We used a machine-learned model to estimate what the named method would give for every value below; these are not calculations or measurements. Some random noise has been added.

[estimated DFT (r2SCAN)] The relaxed interfacial work of separation for a layer of Ni (001) on a substrate of SrO-terminated cubic perovskite-type SrTiO₃ (001) with an amount of nitrogen equivalent to 0.23 ML sandwiched between them (remark: not checked against measurements) is 0.7 J m⁻².
Within estimated r2SCAN+rVV10, the relaxed interfacial work of separation for RuAl (110) deposited over 8.4 sulfur atoms per square nanometre on fluorite-type CaF₂ (110) (remark: this method failed a lab check: a work of adhesion's change between two substrates) comes to about 0.4 J m⁻².
Estimated DFT (r2SCAN) | an interstitial iron atom at the junction of Ti₂Pd and Ge (110) (remark: an idealized interface) | best-site segregation energy | about -3.9 eV
For La_Mg-C_i in magnesia (MgO) (Fm-3m), estimated hybrid DFT (HSE06) gives the association energy (> 0 is attractive) for neutral defects as 4.49 eV.
Method: estimated DFT (r2SCAN); property: best-site segregation energy (interface minus semiconductor interior); structure: substitutional beryllium in the interfacial region of a-La₀.₆Al₀.₄O₁.₅/Ge (100) (remark: an idealized interface; a learned potential made the glass); value: -1.55 eV.
When a defect pair of a molybdenum monovacancy and a bismuth-on-molybdenum substitution (V_Mo–Bi_Mo) in 2H-MoS2 is treated with estimated hybrid DFT (HSE06), the binding energy (neutral defects, energy released on pairing) is 0.95 eV.
The binding energy (positive if they attract) (between neutral defects) for the Ti interstitial paired with a vacancy on the O sublattice (Ti<sub>i</sub>–V<sub>O</sub>) in rhombohedral lanthanum aluminum oxide (R-3c), according to estimated hybrid DFT (HSE06), is 1.78 eV.
Method: estimated hybrid DFT (HSE06); property: complex binding energy (neutral defects, > 0 is attractive); structure: Al on Ge's site next to Ni on Ge's site in zinc-blende SiGe (F-43m, an ordered alloy); value: about 0.4 eV.
The interfacial segregation energy (energy at the preferred interface site, taking the semiconductor interior as zero) for one hydrogen atom in an interstitial position in the interfacial region of NiSi₂/Ge (111) (remark: an idealized interface), according to estimated DFT (r2SCAN), is about -1.13 eV.
For reference, the estimated hybrid DFT (HSE06) complex binding energy for neutral defects (positive = bound) for germanium-site carbon complexed with silicon-site selenium in zinc-blende Si0.5Ge0.5 (modeled as an ordered alloy) is about 1.2 eV.
At the estimated hybrid DFT (HSE06) level, the E_bind for neutral pair from neutral constituents (> 0 is attractive) for the cadmium–zirconium complex (Cd_{Si}–Zr_{Si}) in zinc-blende SiGe (#216, an ordered alloy) is about 0.9 eV.
